# Values estimated by a neural network for real and hypothetical materials (not simulated directly)

Calculations on a (112)-oriented surface of Cu<sub>3</sub>Se (Cmcm) with ML-r²SCAN yield an adsorption energy of OH by r2SCAN of 0.3 eV.